{"formula": "Pd6ZnIn", "sg": "P4/mmm", "xc": "ML-r2SCAN", "ΔHf [eV atom⁻¹]": -0.39}
{"formula": "Bi2ZnS4", "sg": "Fd-3m", "xc": "ML-HSE06", "predicted VBM–CBM gap [eV]": 1.25}
{"formula": "BaSr7B8Pd24", "sg": "Immm", "xc": "ML-r2SCAN", "ωp [eV]": 2.72}
{"formula": "amorphous Zn43Te43Sn14 oxide", "xc": "ML-r²SCAN+rVV10", "remark": "a learned potential made the glass", "Young's modulus (Y) [GPa]": 64}
{"formula": "In0.25Al0.625Ga0.125As–AlGaAs (Al fraction 0.1875) heterointerface, pseudomorphic on GaAs(001)", "xc": "ML-HSE06 with spin–orbit coupling", "remark": "this method failed a lab check", "valence band step from Al0.1875Ga0.8125As to In0.25Al0.625Ga0.125As [eV]": -0.15}
{"formula": "Ba0.5Sr0.5Sn0.25Ti0.75O3–LaScO3 heterointerface, pseudomorphic on Ca0.5Pb0.5HfO3(001)", "xc": "an ML model of a dielectric-dependent hybrid with spin–orbit coupling", "remark": "this method failed a lab check", "valence band step from LaScO3 to Ba0.5Sr0.5Sn0.25Ti0.75O3 [eV]": 0.15}
{"formula": "NiPtF6", "sg": "R-3", "case": "300 K", "xc": "ML-r²SCAN+U", "kL (no isotope scattering) [W/m-K]": 11.6}
{"formula": "K2La2SnPb7Se12", "sg": "C2/c", "xc": "ML-r²SCAN and r²SCAN+rVV10", "static dielectric constant ε0": 72}
{"formula": "MgB50C2", "sg": "P-42m", "case": "boron–carbon anti-site defect pair, charge: 0", "xc": "ML-r2SCAN", "formation energy of a close antisite pair [eV]": 0.37}
{"formula": "La2Sn5/Si(001) Schottky contact, with Sn segregated at the interface", "xc": "ML-r²SCAN with HSE06 band edges", "remark": "this method failed a lab check", "Schottky barrier height for electrons [eV]": 0.31}
{"formula": "Pt3Sn(111)/corundum-type Ga2O3(0001)", "xc": "ML-r²SCAN+rVV10", "remark": "this method failed a lab check", "work of interfacial separation per unit area [J/m²]": 1.35}
{"formula": "(21-31) Y6ScNb surface", "sg": "P63/mmc", "xc": "ML-r2SCAN", "WF [eV]": 3.14}
{"formula": "Pb2TiO5", "sg": "Pnma", "case": "(010) surface", "xc": "ML-r²SCAN+rVV10", "E_vac − E_VBM [eV]": 5.77}
{"formula": "La4CeAlPN8", "sg": "P4/ncc", "xc": "ML-r2SCAN", "bulk modulus K [GPa]": 149}
{"formula": "La4GaSbO", "sg": "Cm", "xc": "ML-r²SCAN+rVV10", "bulk modulus K [GPa]": 57}
{"formula": "a-(Al2O3)0.44(La2O3)0.394(SiO2)0.165", "xc": "ML-HSE06", "remark": "a learned potential made the glass", "predicted bandgap with tail states [eV]": 5.29}
{"formula": "LiBaCaAsO5", "sg": "P4/nmm", "xc": "ML-HSE06", "ΔHf [eV atom⁻¹]": -2.32}
{"formula": "a-Ge23Te14Se63", "xc": "ML-r²SCAN+rVV10", "remark": "a learned potential made the glass", "Young's modulus (Y) [GPa]": 14.4}
{"formula": "(111) Zn6AgAl surface", "sg": "P4/mmm", "xc": "ML-r2SCAN", "WF [eV]": 4.27}
{"formula": "Na(110)/NbSi2(11−21)", "xc": "ML-r²SCAN+rVV10", "remark": "this method failed a lab check", "work of interfacial separation per unit area [J/m²]": 1.16}
{"formula": "CdAl2S4", "sg": "I-4", "xc": "ML-r2SCAN", "average linear thermal expansivity at T = 300 K [10⁻⁶/K]": 6.7}
{"formula": "amorphous Y87Hf13 oxide", "xc": "ML-r²SCAN+rVV10", "remark": "a learned potential made the glass", "Young's modulus (Y) [GPa]": 117}
{"formula": "PdGe/InP(001) Schottky contact", "xc": "ML-r2SCAN", "specific interfacial energy [J/m²]": 0.75}
{"formula": "largely disordered Zn3Zr in contact with Al2O3", "xc": "ML-r2SCAN", "remark": "a learned potential made the glass", "unrelaxed work of separation [J/m²]": 2.13}
{"formula": "Pt2Ge3", "sg": "P63/mmc", "case": "platinum–germanium anti-site defect pair, charge: 0", "xc": "ML-r2SCAN", "formation energy of a close antisite pair [eV]": 1.53}
{"formula": "amorphous Hf62Sr38 oxynitride with 50% N", "xc": "ML-r²SCAN+rVV10", "remark": "a learned potential made the glass", "density (d) [g/cm^3]": 7.52}
{"formula": "a-Si63Se37", "xc": "ML-r²SCAN+rVV10", "remark": "a learned potential made the glass", "formation energy relative to the pure elements [eV atom⁻¹]": -0.12}
{"formula": "TlCrGeS3", "sg": "P21/m", "case": "Ge-site vacancy", "xc": "ML-DD-RSH-CAM", "remark": "further charges may be stable", "(+1/0) donor level above the valence band [eV]": 0.01}
{"formula": "NbPd3Al2", "sg": "P4/mmm", "case": "(112) surface", "xc": "ML-r2SCAN", "WF [eV]": 4.59}
{"formula": "RbTlS3", "sg": "P21/c", "xc": "ML-r²SCAN+rVV10", "ΔHf [eV atom⁻¹]": -0.61}
{"formula": "Ag2HfSe3", "sg": "Cc", "case": "Hf-site vacancy, optimal growth conditions for forming the defect", "xc": "ML-r²SCAN+rVV10 with HSE06 band edges", "remark": "further charges may be stable", "defect formation energy E^f for a mid-gap Fermi level [eV]": 1.12}
{"formula": "Tl2HfBr5F", "sg": "I4mm", "xc": "ML-r²SCAN+rVV10", "mh* [m_e]": 1.06}